# ML estimates for materials that may not exist (not calculations)

ML-r2SCAN meta-GGA run on Ca3YPt4 (I4/mmm) finished: interband ε2 (0.5 eV) = 15.2
ML-r2SCAN meta-GGA run on La2Mg4RuPd (Amm2) finished: interband ε2 (0.5 eV) = 69
ML-r2SCAN meta-GGA run on tetragonal LaCu2SbGa (No. 129) finished: interband ε2 (0.5 eV) = 49
ML-r2SCAN meta-GGA run on rhombohedral Li2Co3Rh (No. 166) finished: interband ε2 (0.5 eV) = 62